{"compound": "Al0.52Si0.29La0.19O1.645 glass", "method": "ML-r²SCAN", "remark": "a learned potential made the glass", "predicted gap with tail states [eV]": 4.28}
{"compound": "As0.06Te0.65Se0.29 glass", "method": "ML-r²SCAN+D3", "remark": "a learned potential made the glass", "predicted gap without tail states [eV]": 0.97}
{"compound": "Al0.06Ge0.22Sb0.04Te0.09Se0.59 glass", "method": "ML-r²SCAN+D3", "remark": "a learned potential made the glass", "predicted gap without tail states [eV]": 1.60}
{"compound": "Ga0.14Ge0.11Te0.21S0.54 glass", "method": "ML-HSE06", "remark": "a learned potential made the glass", "predicted gap without tail states [eV]": 1.84}